Machine-learning estimates, not calculations

When substitutional Li on the Si site paired with the Ti_Si substitutional defect at nearest-neighbour distance in β-Si3N4 is calculated with surrogate HSE06 (remark: shallow levels aren't counted), the -2/-3 thermodynamic level (from VBM) is 2.41 eV.
When the 1NN complex of Si at a site normally held by O with one Cl atom in an interstitial position in cubic Y2O3 (Ia-3) is calculated with ML-estimated HSE06 (remark: shallow levels aren't counted), the ε(+1/0) − E_V is 3.3 eV.
We ran ML-HSE06 on the Pt_Si-Cu_i pair in diamond cubic Si (Fd-3m) (remark: shallow levels aren't counted) and found that its ε(+1/0) above the valence band maximum is 0.47 eV.
When the Te_O substitutional defect paired with one Be atom in place of a host Sn atom at nearest-neighbour distance in rutile SnO2 is calculated with estimated HSE06 (remark: shallow levels aren't counted), the ε(+4/+2) referenced to the valence band edge is 0.96 eV.